- InP(110)/MgSiAs2(001) interface: ML-r²SCAN+rVV10 with HSE06 band edges conduction offset (film less substrate) -0.48 eV
- chalcopyrite GaAgTe2: ML-r2SCAN vibrational free energy (100 K) 11.9 meV/atom
- V6Sb2P3Te [C2/m]: ML-r2SCAN colour CIELAB (L*) 74.6
- RuCu4In9La6 [Pmmm]: ML-r2SCAN interband ε2 (0.5 eV) 62
- BeMgS2 [Cm]: ML-HSE06 refractive index 2.07
- CdYCsBr6 [P-31c]: ML-r²SCAN+rVV10 predicted least direct gap 4.07 eV
- BiPd [R-3m]: ML-r2SCAN interband ε2 (5 eV) 5.80
- Pr2Ge2P2S9 [P2_1/m]: ML-r²SCAN+rVV10 shifted to the HSE06 gap birefringence at long wavelengths 0.086
- Sr2LaAlS5 [Cmc21]: ML-r2SCAN elastic constant (C66) 28.7 GPa
- Co4Ga [P-1]: ML-r2SCAN states at Fermi level 0.70 per eV per atom
- SnIrFe [F-43m]: ML-r2SCAN vibrational free energy (1000 K) -426 meV/atom
- NiLaP2 [Cmcm]: ML-r2SCAN Poisson ratio 0.266